{"formula": "interface of InAlN (25% In) with AlN, coherently strained to (0001)-oriented AlN", "xc": "ML-HSE06 + spin-orbit coupling", "remark": "this method failed a lab check", "conduction band offset (AlN relative to In₀.₂₅Al₀.₇₅N) [eV]": 1.48}
{"formula": "tetragonal Cs₄NiPdSbP₃", "sg": "P-42₁m, No. 113", "xc": "ML-DFT (r2SCAN)", "remark": "without LO-TO splitting", "top zone-centre optical mode [1/cm]": 395}
{"formula": "orthorhombic Sr₄RhTaO₈", "sg": "Cmmm, No. 65", "case": "Hf dopant on a Ta site, at the allowed chemical potentials that minimize its formation energy", "xc": "ML-r2SCAN with HSE06 band edges", "remark": "further charges may be stable", "defect formation energy at mid-gap [eV]": -1.07}
{"formula": "monolayer GaSe on Fe(110)", "xc": "ML-r2SCAN+rVV10 with HSE06 band edges", "remark": "this method failed a lab check", "Schottky barrier to the conduction band [eV]": 0.85}
{"formula": "interface of β-Al₀.₂₅In₀.₂₅Ga₁.₅O₃ with β-Al₁.₅In₀.₂₅Ga₀.₂₅O₃, coherently strained to (010)-oriented β-Al₀.₇₅In₀.₅Ga₀.₇₅O₃", "xc": "an ML model of a dielectric-dependent hybrid + spin-orbit coupling", "remark": "this method failed a lab check", "conduction band offset (β-Al₁.₅In₀.₂₅Ga₀.₂₅O₃ relative to β-Al₀.₂₅In₀.₂₅Ga₁.₅O₃) [eV]": 0.92}
{"formula": "tetragonal TaMn₂Al₅ (114)", "sg": "I4/mmm, No. 139", "xc": "an ML model of the study of adsorption in HSE06 (starting from r2SCAN's structures)", "Ead of F using HSE06 [eV]": -1.37}
{"formula": "trigonal SrSn₄O₉", "sg": "P321, No. 150", "xc": "ML-DFT (r2SCAN)", "r2SCAN high-frequency relative permittivity": 3.63}
{"formula": "tetragonal MoRh₂Pt₆", "sg": "P4₂/mnm, No. 136", "xc": "ML-DFT (r2SCAN)", "ωp [eV]": 4.68}
{"formula": "orthorhombic Ba₇SnNb₁₆O₄₈ (001)", "sg": "Fmm2, No. 42", "case": "from the bulk band edges", "xc": "ML-hybrid DFT (HSE06)", "valence band maximum below the vacuum level [eV]": 6.30}
{"formula": "Si2PO6", "sg": "P42/mnm", "xc": "ML-r2SCAN+U", "hole mass [m_e]": 2.11}
{"formula": "TiAl(101) on YVO4(100) (zircon structure)", "xc": "ML-r2SCAN+rVV10", "remark": "this method failed a lab check", "work of interfacial separation per unit area [J/m^2]": 1.42}
{"formula": "orthorhombic MgIn₂SiN₄ (120)", "sg": "Pmn2₁, No. 31", "xc": "ML-r2SCAN+rVV10", "surface energy [J/m^2]": 1.87}
{"formula": "rhombohedral RbLuS₂(0001) on orthorhombic Y₄C₅(010)", "xc": "ML-r2SCAN+rVV10", "remark": "this method failed a lab check", "interface separation energy [J/m^2]": 0.34}
{"formula": "interface of HgZnS (56.25% Hg) with GaPSb (6.25% Sb), coherently strained to (001)-oriented GaAs", "xc": "ML-HSE06 + spin-orbit coupling", "remark": "this method failed a lab check", "conduction band offset (GaP₀.₉₃₇₅Sb₀.₀₆₂₅ relative to Hg₀.₅₆₂₅Zn₀.₄₃₇₅S) [eV]": 0.91}
{"formula": "Os(0001) on top of MgWO₄(010)", "xc": "ML-r2SCAN+rVV10 with HSE06 band edges", "Schottky barrier to the conduction band [eV]": 0.76}
{"formula": "Ni on ZnTe(110)", "xc": "ML-DFT (r2SCAN)", "interface energy [J/m^2]": 1.33}
{"formula": "orthorhombic Mo₂OsB₂ (010)", "sg": "Pnnm, No. 58", "xc": "ML-DFT (r2SCAN)", "work function φ [eV]": 5.01}
{"formula": "triclinic In₇GeSiAs₇S₃₂", "sg": "P1, No. 1", "xc": "ML-r2SCAN+rVV10", "predicted energy band gap [eV]": 2.02}
{"formula": "SRh2Ga5", "sg": "Immm", "xc": "ML-DFT (r2SCAN)", "ωp [eV]": 4.41}
{"formula": "amorphous SiO2/HfO2 with an oxide layer of 50% Rb and 50% Sr, at 10.9×10¹⁴ cations/cm²", "xc": "ML-DFT (r2SCAN)", "remark": "a learned potential made the glass; this method failed a lab check; the HfO2 is largely crystalline", "Vt shift [V]": -1.766}
{"formula": "TiPt8 on InP(001)", "xc": "ML-DFT (r2SCAN)", "interface energy [J/m^2]": -0.01}
{"formula": "monoclinic TaMg₂Al₃ (001)", "sg": "C2/m, No. 12", "xc": "an ML model of the study of adsorption in HSE06+D4 (starting from r2SCAN+rVV10's structures)", "E_ads(H) from HSE06+D4 [eV]": -0.33}
{"formula": "TiW2", "sg": "Fd-3m", "xc": "ML-DFT (r2SCAN)", "ρ(300 K) [μΩ-cm]": 10.7}
{"formula": "tetragonal ZnAu₂SnTe₄ (101)", "sg": "I-42m, No. 121", "xc": "ML-r2SCAN+rVV10", "surface energy [J/m^2]": 0.35}